Surrogate-model predictions

## rutile TiO2 (P42/mnm), Si on O's site next to a vacancy of O
ML-estimated HSE06 results
binding energy of the complex formed via Si_O(+4) + v_O(+2) → Si_O–v_O(+6): 0.45 eV

## monoclinic HfO2, Sc at a site normally held by Hf paired with one Ta atom in place of a host Hf atom at nearest-neighbour distance
ML-HSE06 results
binding energy (positive if they attract) (Fermi level at mid-gap): 0.29 eV

## 4H-SiC (P63mc), complex of Bi at a Si site and a Nb atom occupying a C site
ML-estimated HSE06 results
binding energy (positive if they attract) (Bi_Si(+1) + Nb_C(0) → Bi_Si–Nb_C(+1)): 0.81 eV

## ZnO, Nb(Zn) diffusing via V(Zn) with charge +1, wurtzite
ML-estimated r2SCAN results
energy barrier for diffusion (excluding formation): 1.72 eV

## α-Al2O3, Si substituting for Al directly beside the P-on-O substitution
ML-HSE06 results
binding energy of the complex formed via P_O(0) + Si_Al(+1) → P_O–Si_Al(+1): 0.6 eV

## diamond cubic Si (Fd-3m), vacancy of Si next to interstitial Mn
ML-HSE06 results
binding energy (Fermi level at mid-gap): 2.72 eV

## bixbyite In2O3, single Zn atom replacing In immediately neighbouring the Br-on-O substitution
ML-estimated HSE06 results
binding energy (Fermi level at mid-gap): 1.13 eV

## Hf0.5Zr0.5O2 in hafnia's polar orthorhombic form, with Hf and Zr in alternate (001) planes, interstitial F atom with the Mg_Zr substitutional defect as its nearest neighbour
ML-HSE06 results
energy lowering upon pairing, Mg_Zr(-2) + F_i(-1) → Mg_Zr–F_i(-3): 0.08 eV

## monoclinic ZrO2 (P21/c), Ag on Zr's site next to Sn on Zr's site
estimated HSE06 results
fixed-charge binding energy for Ag_Zr(0) + Sn_Zr(0) → Ag_Zr–Sn_Zr(0): 0.28 eV

## Ga2O3, +1 state of diffusing In interstitials, β-phase
estimated HSE06 results
migration barrier: 0.93 eV

## ZnSe (F-43m), +2 state of Sb_int, zinc-blende
ML-predicted r2SCAN results
migration enthalpy: 0.89 eV

## cubic BN, Zr on B's site next to interstitial Li
ML-predicted HSE06 results
binding energy (positive if they attract) (Zr_B(+1) + Li_i(+1) → Zr_B–Li_i(+2)): -0.17 eV

## β-Si3N4, Ga atom occupying a Si site next to Li at a Si site
ML-HSE06 results
binding energy for E_F pinned at the valence band's top: 0.69 eV

## wurtzite GaN (P63mc), W on the Ga sublattice as a nearest neighbour of one Si atom in place of a host Ga atom
ML-HSE06 results
remark: shallow levels aren't counted
+4/+3 level relative to the VBM: 0.71 eV

## zinc-blende CdTe (F-43m), Br_Te-Mn_Cd pair
estimated HSE06 results
binding energy (positive if they attract) (Fermi level at mid-gap): 0.25 eV

## bixbyite Sc2O3, mobile interstitial Fe in charge state +2
estimated HSE06 results
migration barrier: 1.46 eV